Machine-learning estimates, not calculations

Calculations on C2/m NbSb2(001) on Fd-3m Ca2Nb2O7(110) with estimated r²SCAN+rVV10 (remark: this method failed a lab check: work of separation) yield an interface separation energy of 1.26 J/m^2.
With estimated r²SCAN+rVV10, we obtain for Cu (110) covered by CuS<sub>2</sub> (110) an interface separation energy of 2.15 J/m^2.
With estimated r²SCAN+rVV10, we obtain for HfC (100) covered by Au (110) an interface separation energy of 2.2 J/m^2.
Calculations on NiAl (110) on top of Mo<sub>2</sub>C (110) with estimated r²SCAN+rVV10 (remark: this method has passed no lab check, and failed one on pairs that react) yield a work of interfacial separation per unit area of 3.4 J/m^2.
With estimated r²SCAN+rVV10, we obtain for P63/mmc NiSb(10-11) on P-6m2 MoP(10-10) an interface separation energy of 2.4 J/m^2.
With estimated r²SCAN+rVV10, we obtain for HfN (100) covered by Ni<sub>2</sub>In<sub>3</sub> (0001) an interface separation energy of 1.72 J/m^2.
Calculations on TiCoSb (110) covered by VB<sub>2</sub> (10-12) with estimated r²SCAN+rVV10 (remark: this method failed a lab check: work of separation) yield an interface separation energy of 3.14 J/m^2.
With estimated r²SCAN+rVV10, we obtain for YB<sub>2</sub> (10-11) covered by DyH<sub>2</sub> (111) an interface separation energy of 1.77 J/m^2.
Calculations on CuInS<sub>2</sub> (101) covered by Ta<sub>2</sub>AlC (0001) with estimated r²SCAN+rVV10 (remark: this method failed a lab check: work of separation) yield an interface separation energy of 3.36 J/m^2.
With estimated r²SCAN+rVV10, we obtain for R3m MoS2(0001) on P63/mmc WSe2(0001) an interface separation energy of 0.37 J/m^2.
Calculations on TiAl (101) on top of YAlO<sub>3</sub> (010) with estimated r²SCAN+rVV10 (remark: this method failed a lab check: a work of adhesion's change between two substrates) yield a work of interfacial separation per unit area of 2.61 J/m^2.
With estimated r²SCAN+rVV10, we obtain for Fd-3m LaMg2(100) on P63/mmc BaAgP(10-10) (remark: this method failed a lab check: work of separation) an interface separation energy of 1.48 J/m^2.